Estimated by a model fitted to DFT

Crystal; Case; Functional; Binding energy Eb for (Ba_Hf–V_Hf)⁻² from Ba_Hf⁻² + V_Hf⁰ (> 0 is attractive) [eV]
monoclinic hafnium dioxide; V_Hf–Ba_Hf; ML-estimated HSE06; 2.23